Crystal, Space group, Case, Method, Remark, Energy of formation for net charge 0 with the electron chemical potential at the VBM [eV]
TlAlSb₂, R3m, "Al-site Si, growth conditions most conducive to defect formation", ML-r2SCAN with HSE06 band edges, further charges may be stable, 1.21
ordered ZnTe₀.₂₅Se₀.₇₅, P4̄3m, "Te-site F, growth conditions most conducive to defect formation", ML-r2SCAN+rVV10 with HSE06 band edges, further charges may be stable, 2.05
inverse perovskite Sr₃GeO, Pnma, "Sr-site La, growth conditions most conducive to defect formation", ML-r2SCAN+rVV10 with HSE06 band edges, further charges may be stable, 0.50
CuBa₃O₄, Pmn2₁, "Ba-site Sm, growth conditions most conducive to defect formation", ML-r2SCAN with HSE06 band edges, further charges may be stable, 1.28
Ba₂LaAg₅S₆, C2/m, "La-site Zn, growth conditions most conducive to defect formation", ML-r2SCAN with HSE06 band edges, further charges may be stable, 1.66
GeSe₂, P3₂21, "Ge-site Sb, growth conditions most conducive to defect formation", ML-r2SCAN with HSE06 band edges, further charges may be stable, 1.07
Ca2Mg2GeSi, P4mm, "Ca vacancy, in the growth that favours it most", ML-r2SCAN with HSE06 band edges, further charges may be stable, 1.49
RaCO₃, Pnma, "O-site B, growth conditions most conducive to defect formation", ML-r2SCAN with HSE06 band edges, further charges may be stable, 4.17
MgAu₂F₈, P2₁/c, "vacancy on the F sublattice, growth conditions most conducive to defect formation", ML-r2SCAN with HSE06 band edges, further charges may be stable, 1.10
ordered Sr₀.₅Ca₀.₅O, I4₁/amd, "Ca-site Li, growth conditions most conducive to defect formation", ML-r2SCAN with HSE06 band edges, further charges may be stable, 1.57
MgAlIn₄GaO₁₀, P1̄, "In on the Mg site, growth conditions most conducive to defect formation", ML-r2SCAN with HSE06 band edges, further charges may be stable, 0.34
Ca5Ga2Sb6, Pbam, "interstitial H, in the growth that favours it most", ML-r2SCAN+rVV10 with HSE06 band edges, further charges may be stable, 1.48
AlSiP₃, Pnma, "P-site C, growth conditions most conducive to defect formation", ML-r2SCAN with HSE06 band edges, further charges may be stable, 2.32
SrY2ZrO6, R3, "Zr vacancy, in the growth that favours it most", ML-r2SCAN with HSE06 band edges, further charges may be stable, 6.85
LiSrP, Pnma, "Li on P's site, in the growth that favours it most", ML-r2SCAN with HSE06 band edges, further charges may be stable, 1.71
InGa₂N₃, Cc, "N on the Ga site, growth conditions most conducive to defect formation", ML-r2SCAN+rVV10 with HSE06 band edges, further charges may be stable, 6.87
BiB₃O₆, Pna2₁, "O-site C, growth conditions most conducive to defect formation", ML-r2SCAN with HSE06 band edges, further charges may be stable, 4.90
Be₄VZn₃CdTe₄S₅, P3̄, "vacancy on the Cd sublattice, growth conditions most conducive to defect formation", ML-r2SCAN+rVV10 with HSE06 band edges, further charges may be stable, 1.09
AgHgAlTe₃, Cm, "vacancy on the Ag sublattice, growth conditions most conducive to defect formation", ML-r2SCAN+rVV10 with HSE06 band edges, further charges may be stable, 0.45
ordered Mg₀.₂₅Cd₀.₂₅Zn₀.₅Te, I4̄2m, "Mg-site Sr, growth conditions most conducive to defect formation", ML-r2SCAN+rVV10 with HSE06 band edges, further charges may be stable, 1.34
CuAs₂F₈, P2₁/c, "vacancy on the F sublattice, growth conditions most conducive to defect formation", ML-r2SCAN with HSE06 band edges, further charges may be stable, 1.08
SrSeO3, P21/m, "C on O's site, in the growth that favours it most", ML-r2SCAN with HSE06 band edges, further charges may be stable, 5.56
Sb2Se3, Pnma, "Sb vacancy, in the growth that favours it most", ML-r2SCAN+rVV10 with HSE06 band edges, further charges may be stable, 1.11
Ba2Be3F10, C2/m, "F vacancy, in the growth that favours it most", ML-r2SCAN with HSE06 band edges, further charges may be stable, 1.61
Ag2CuVTe4, P-42m, "Fe on Ag's site, in the growth that favours it most", ML-r2SCAN+rVV10 with HSE06 band edges, further charges may be stable, 0.52
Pt₂CdSnSe₂S₂, C2, "Cd-site Dy, growth conditions most conducive to defect formation", ML-r2SCAN with HSE06 band edges, further charges may be stable, 1.74
Zn8TeSe7, F-43m, "Fe on Zn's site, in the growth that favours it most", ML-r2SCAN with HSE06 band edges, further charges may be stable, 0.31
Sr3Ga2O6, I4/mmm, "F on O's site, in the growth that favours it most", ML-r2SCAN with HSE06 band edges, further charges may be stable, 1.22
MgCdTe2, R3m, "Ni on Mg's site, in the growth that favours it most", ML-r2SCAN+rVV10 with HSE06 band edges, further charges may be stable, 0.96
Sr₂GaGeN, P2₁/m, "N-site O, growth conditions most conducive to defect formation", ML-r2SCAN with HSE06 band edges, further charges may be stable, 0.84
orthorhombic LiInS₂, -, "Li on the In site, growth conditions most conducive to defect formation", ML-r2SCAN with HSE06 band edges, further charges may be stable, 2.05